Surrogate-model predictions

C49-structured HfSi2(101) with an AgMg(110) overlayer by estimated r2SCAN+rVV10 (remark: this method has passed no lab check, and failed one on pairs that react) -> interfacial work of separation 2.02 J/m²
film of BaMg2Sb2(10-11) on SiO2(101) [I-42d] by estimated r2SCAN+rVV10 -> interfacial work of separation 1.58 J/m²
film of MoGe2(101) on MgB2(10-10) by estimated r2SCAN+rVV10 -> interfacial work of separation 3.04 J/m²
film of ScSe(100) on TaN(11-20) [P-62m] by estimated r2SCAN+rVV10 -> interfacial work of separation 2.35 J/m²